Estimates for ideal, clean interfaces

When zirconium dihydride (101) (I4/mmm) on a sodium magnesium fluoride (010) (Pnma) substrate is calculated with estimated r2SCAN+rVV10 (remark: this method failed a lab check: work of separation), the work of separation is 0.61 J/m². When titanium(0001) (P6<sub>3</sub>/mmc) on a hafnium dodecaboride (110) (Fm-3m) substrate is calculated with estimated r2SCAN+rVV10, the work of separation is 6.03 J/m². When thallium(I) oxide (0001) (R-3m) on a lead telluride (100) (Fm-3m) substrate is calculated with estimated r2SCAN+rVV10, the work of separation is 0.4 J/m². When barium iodide (001) (Pnma) on a barium disilicate (100) (Pnma) substrate is calculated with estimated r2SCAN+rVV10, the work of separation is 0.4 J/m². When dititanium oxide (10-10) (P-3m1) on a hafnium monosilicide (001) (Pnma) substrate is calculated with estimated r2SCAN+rVV10, the work of separation is 3.65 J/m². We ran estimated r2SCAN+rVV10 on YCu<sub>5</sub>(0001) (P6/mmm) on a thallium(0001) (P6<sub>3</sub>/mmc) substrate and found that its work of separation is 1.75 J/m². When the rhodium(111)/Zr-terminated strontium zirconate (101) interface is calculated with estimated r2SCAN+rVV10 (remark: this method failed a lab check: a work of adhesion's change between two substrates), the work of separation is 1.61 J/m². When AuSn<sub>4</sub>(010) (Ccce) on a CuAu<sub>3</sub>(100) (Pm-3m) substrate is calculated with estimated r2SCAN+rVV10, the work of separation is 1.88 J/m². We ran estimated r2SCAN+rVV10 on palladium(111) (Fm-3m) on a tungsten(100) (Pm-3n) substrate and found that its work of separation is 5.42 J/m². We ran estimated r2SCAN+rVV10 on LiTl(111) (Pm-3m) on an yttrium dihydride (111) (Fm-3m) substrate and found that its work of separation is 1.07 J/m². When niobium monoboride (001) (Cmcm) on a La<sub>10</sub>Si<sub>8</sub>O<sub>3</sub>(10-10) (P6/mmm) substrate is calculated with estimated r2SCAN+rVV10, the work of separation is 2.83 J/m². When Pd<sub>2</sub>Ge(10-10) (P-62m) on a Hf<sub>5</sub>Si<sub>3</sub>(10-11) (P6<sub>3</sub>/mcm) substrate is calculated with estimated r2SCAN+rVV10, the work of separation is 3.74 J/m². When diiron boride (101) (I4/mcm) on a RbDyS<sub>2</sub>(10-11) (R-3m) substrate is calculated with estimated r2SCAN+rVV10 (remark: this method failed a lab check: work of separation), the work of separation is 1.09 J/m². We ran estimated r2SCAN+rVV10 on F-43m InP(111)B on R-3m Bi2Se3(0001) and found that its work of separation is 0.24 J/m². We ran estimated r2SCAN+rVV10 on P63/mmc Os(0001) on P-3m1 CaMg2Bi2(0001) (remark: this method failed a lab check: work of separation) and found that its work of separation is 2.05 J/m². We ran estimated r2SCAN+rVV10 on I41/amd Sn(101) on F-43m BAs(111)A (remark: this method failed a lab check: work of separation) and found that its work of separation is 1.61 J/m². When the iridium(111)/sodium tantalate (120) interface is calculated with estimated r2SCAN+rVV10 (remark: this method failed a lab check: a work of adhesion's change between two substrates), the work of separation is 1.03 J/m². When Fdd2 Y3Ge5(010) on P63/mmc Mg(0001) is calculated with estimated r2SCAN+rVV10, the work of separation is 1.25 J/m². We ran estimated r2SCAN+rVV10 on niobium(110) (Im-3m) on a molybdenum dioxide (010) (P2<sub>1</sub>/c) substrate and found that its work of separation is 3.36 J/m². When strontium cyanamide (01-12) (R-3m) on a potassium chloride (110) (Fm-3m) substrate is calculated with estimated r2SCAN+rVV10, the work of separation is 0.41 J/m². When aluminum(100) (Fm-3m) on a tantalum arsenide (101) (I4<sub>1</sub>md) substrate is calculated with estimated r2SCAN+rVV10, the work of separation is 2.46 J/m². When Pnma NaMgF3(001) on Pm-3m SrTiO3(110) is calculated with estimated r2SCAN+rVV10, the work of separation is 2.08 J/m². We ran estimated r2SCAN+rVV10 on R-3m B13C2(0001) on Fd-3m MgCu2(111) and found that its work of separation is 3.32 J/m². We ran estimated r2SCAN+rVV10 on Sr<sub>3</sub>SnO(110) (Pm-3m) on a dysprosium dihydride (110) (Fm-3m) substrate and found that its work of separation is 0.86 J/m².